formula	symmetry	method	estimated E_gap [eV]
LiBi₂OsO₆	R3, #146	ML-DFT-HSE06	2.01